Wherever a method is named below, the value is a machine-learned estimate of what it would give, not a calculation or measurement. Some random noise has been added.

The predicted trap binding energy (last interstitial only, all species neutral, positive if trapped) for the Mn_i defect held at the dopant-decorated vacancy C2V in Si (Fd-3m), using surrogate HSE06, is 3.28 eV.
Q: What is the surrogate HSE06 defect-pair binding energy (all species neutral, positive for attraction) for Y2O3 (Ia-3) with an empty O lattice site sitting right next to an extra H atom between lattice sites? A: 3.96 eV.
For a substitutional As atom at the plane of contact between Hf2Ga3 and Si(110) (remark: an idealized interface), the best-site segregation energy at the surrogate r2SCAN level of theory is -1.3 eV.
Surrogate r2SCAN predicts the dopant segregation energy (positive if the dopant prefers the semiconductor interior to every interface site) for Co at an interstitial site at the Ge(110) face beneath a layer of MoSi2 (remark: an idealized interface) to be -1.7 eV.
At the surrogate r2SCAN level, the segregation energy for V3Ge on Si(111) with substitutional Be at the interface (remark: an idealized interface) is -2.61 eV.
Surrogate r2SCAN predicts the solute segregation energy (energy with the dopant at its preferred interface site less that with it in the semiconductor) for a substitutional Sn atom at the interface of Bi on Ge(001) (remark: an idealized interface) to be -0.2 eV.
If you need the defect-pair binding energy (all species neutral, positive for attraction) for α-Al2O3 containing F at an interstitial site and a single O interstitial as nearest neighbours, surrogate HSE06 gives 0.7 eV.
Entry for the N_i defect where La meets Si(001) (remark: an idealized interface): surrogate r2SCAN minimum segregation energy (interface minus semiconductor interior, at the most favourable site) = -2.7 eV.
Note on the Cl interstitial at the interface between Ta2AlC and Si(001) (remark: an idealized interface): segregation energy (negative when the best interface site is more stable than a site inside the semiconductor) with surrogate r2SCAN is -2.9 eV.
Surrogate HSE06 predicts the pairwise binding energy for Re at a site normally held by Ge and In occupying one Ge site in adjacent positions in the SiGe, ordered as zinc blende (the real alloy is random) lattice (remark: all defects neutral) to be 0.4 eV.
What does surrogate r2SCAN give for the segregation energy (energy change on moving the dopant from inside the semiconductor to its most stable interface site) of the ScCu/Si(001) heterointerface hosting the Mo interstitial (remark: an idealized interface)? -3.06 eV.
Evaluating the binding energy (neutral pair relative to its separate neutral parts, positive if bound) for the nearest-neighbour pair of interstitial Au and Zn substituting for Si in SiGe, ordered as zinc blende (the real alloy is random) with surrogate HSE06 gives 1.4 eV.
